Task: estimate the ML-DFT-r2SCAN result for hexagonal Ni₆LiK₂C₈ (space group P6/mmm).
Answer: ρ(300 K) 28.8 μΩ·cm